1. (041) orthorhombic ScRhIn2 surface [Cmcm, #63]: ML-DFT (r2SCAN) work function 3.97 eV